Machine-learning estimates for possibly hypothetical materials.

Task: estimate the ML-r²SCAN result for HoNb3B4 (space group Pmm2).
Answer: ΔE_f -0.7 eV/atom

Task: estimate the ML model of a dielectric-dependent hybrid + SOC result for BiInO3/Ba0.5Sr0.5ZrO3 on Sr0.5Pb0.5SnO3(001) (remark: this method failed a lab check).
Answer: valence-band offset (BiInO3 minus Ba0.5Sr0.5ZrO3) 1.2 eV

Task: estimate the ML-r²SCAN+rVV10 result for orthorhombic Cd3 Hg1 Te4 (space group Pnma) (evaluated at temperature T = 300 K).
Answer: monoisotopic lattice thermal conductivity 0.7 W/mK

Q: What does ML-r²SCAN give for monoclinic Al56 Fe1 La21 Rh2 (space group P2/m)?
A: The ΔE_f is -0.5 eV/atom.

Task: estimate the ML-HSE06 + SOC result for the junction between AlAs1−xPx (x = 0.5625) and GaAs1−xPx (x = 0.875) on a (110) GaP substrate (remark: this method failed a lab check).
Answer: conduction-band offset (GaAs0.125P0.875 minus AlAs0.4375P0.5625) 0.6 eV

Task: estimate the ML-r²SCAN+U result for K2NiF4 (space group I4/mmm).
Answer: hole effective mass 14 m₀

Task: estimate the ML-r²SCAN+rVV10 with HSE06 band edges result for the Vac_Ba defect in monoclinic Al1 Ba2 Cd4 Cs4 S8 Te1 (space group C2/m) (growth conditions most conducive to defect formation) (remark: further charges may be stable).
Answer: E_form (E_F at midgap) 0.7 eV

Task: estimate the ML-r²SCAN+rVV10 result for tetragonal InGaP2(112) [zincblende (110)] covered by tetragonal AlGaAs2(001) [zincblende (100)] (remark: this method failed a lab check).
Answer: W_sep 1.1 J m-2

Q: What does ML-r²SCAN with HSE06 band edges give for the ScPd2Ga/AlGaN2(000-1) metal-semiconductor junction (remark: this method failed a lab check)?
A: The electron barrier height is 1.6 eV.

Task: estimate the ML-r²SCAN result for cubic Al23 Ho6 (space group Fm-3m).
Answer: shear modulus G 55 GPa

Task: estimate the ML-HSE06 result for Ca4FeTaO8 (space group Cmmm).
Answer: high-frequency dielectric constant 3.9

Q: What does ML-r²SCAN give for tetragonal In2 Ir2 Sn1 Ti3 Zn1 (space group P4/mmm)?
A: The bulk modulus is 131 GPa.